Estimates, from a fitted model

# ML-estimated band gap [eV]
RbCd3.84Hg0.16As3: 0.45
Cs2KPrI2Cl4 (Fm-3m): 4.91
CsH2Br3O9: 5.23
LuBr3: 5.25
SrGdFeMnTe0.06O4.89: 1.66
WZn7V6Sr2O27: 2.80
CsPS6: 2.88
NdLiSe2 (Pm): 2.39
ordered Rb2.5Na0.5LiTeO5: 3.74
SbRu2Se6Bi: 0.53
ordered Zn6Si1.5Sn0.5PSe12: 2.24
Ga2ZnGeSb4Te12: 0.46
DySm3S6: 2.14
PbScCeS4: 1.42
Eu0.1Bi1.9Se3: 0.48
Ba0.8Fe1.2TbGaTe5 (Cmc2_1): 0.46